Within ML-r²SCAN, V2Ga4O11 in R32, rhombohedral is found to have a largest shear d of 8.2 pC/N.